Surrogate-model predictions for real and hypothetical materials

[ML-r²SCAN] SrZr4(VO4)6 (R-3), at 300 K: lattice thermal conductivity = 1.03 W/(m K)
[ML-r²SCAN + spin-orbit coupling] Ca3NBr3 (P2_1/m): valence spin splitting = 0.00 meV
[ML-r²SCAN+rVV10 shifted to the HSE06 gap] CdGa4As4S (I-4): birefringence at 589 nm = 0.046
[ML-r²SCAN+rVV10 shifted to the HSE06 gap] Ga8Sn4SeS3 (I-42d): onset of direct absorption at 10 per μm = 1.70 eV
[ML-r²SCAN+U] TlTiSiO6 (Pna2_1): electron density of states mass = 2.52 m_e
[ML-r²SCAN+U] NiIrO4 (I41md): plasmonic quality −ε1/ε2 at 633 nm = 0.19
[ML-r²SCAN shifted to the HSE06 gap] Ca2Sc2(B2O5)(BO3)2 (P-1): birefringence at 589 nm = 0.070
[ML-r²SCAN] Ni2Mg3Cu3 (Pmmm): elastic constant (C11) = 141 GPa